ML estimates for materials that may not exist.

AgHg2AlS4 (I-42m), interstitial Cu | an ML model of the study of a defect (r2SCAN, against HSE06's band edges) (remark: further charges may be stable) | ΔHf of the defect at EF = E_VBM + Eg/2 in its most favorable growth limit: 0.39 eV